C and Co on each other's sites in C7H19CoN12 (P-1) (charge: 0) was studied in ML-r²SCAN, where its energy to exchange two nearby atoms equals 2.93 eV.

Within ML-r²SCAN, the Fe–Ga antisite pair in FeGa3O6 (No. 148) (charge: 0) is found to have an energy to exchange two nearby atoms of 0.51 eV.

Within ML-r²SCAN, the Ga–Te antisite pair in GaGeTe (No. 166) (charge: 0) is found to have an energy to exchange two nearby atoms of 2.47 eV.

As and Ga on each other's sites in Ga4As3N (P-43m) (charge: 0) was studied in ML-r²SCAN, where its energy to exchange two nearby atoms equals 2.47 eV.

The Y–Ta antisite pair in Ta3YO9 (No. 11) (charge: 0) was studied in ML-r²SCAN, where its energy to exchange two nearby atoms equals 2.98 eV.

The Nb–V antisite pair in VNbO4 (No. 12) (charge: 0) was studied in ML-r2SCAN+U, where its energy to exchange two nearby atoms equals 0.36 eV.

Tm and Zn on each other's sites in Zn6TmO8 (Fm-3m) (charge: 0) was studied in ML-r²SCAN, where its energy to exchange two nearby atoms equals 0.40 eV.

The Ge–Ti antisite pair in Ti3Ge (No. 59) (charge: 0) was studied in ML-r²SCAN, where its energy to exchange two nearby atoms equals 1.84 eV.

Within ML-r²SCAN, Mn and Zr on each other's sites in La2MnZrS6 (P21/c) (charge: 0) is found to have an energy to exchange two nearby atoms of 0.60 eV.

The Sb–Ga antisite pair in GaLaSb2 (No. 191) (charge: 0) was studied in ML-r2SCAN+rVV10, where its energy to exchange two nearby atoms equals 1.40 eV.

Within ML-r²SCAN, the In–Pt antisite pair in InPtLa (No. 189) (charge: 0) is found to have an energy to exchange two nearby atoms of 1.44 eV.

The Hf–Pb antisite pair in PbHf3O8 (No. 2) (charge: 0) was studied in ML-r²SCAN, where its energy to exchange two nearby atoms equals -0.02 eV.

Ba and Zn on each other's sites in BaZnS2 (Pnma) (charge: 0) was studied in ML-r²SCAN, where its energy to exchange two nearby atoms equals 3.17 eV.

The Ba–Zn antisite pair in PtZnBa3O6 (No. 167) (charge: 0) was studied in ML-r²SCAN, where its energy to exchange two nearby atoms equals 3.02 eV.

The Co–Si antisite pair in Co2Si (No. 164) (charge: 0) was studied in ML-r²SCAN, where its energy to exchange two nearby atoms equals 1.49 eV.

Within ML-r²SCAN, the Cu–Al antisite pair in Cu2Fe3Al6Mn (No. 6) (charge: 0) is found to have an energy to exchange two nearby atoms of 0.16 eV.